Neural-network predictions for known or invented materials.

Be4BPS4 (R3m, rhombohedral); ML-vdW-DF-cx; predicted energy band gap 1.94 eV
Ba3Hg2(BO3)3F (Pnma), (100) surface; ML-r²SCAN; surface energy σ 0.49 J/m^2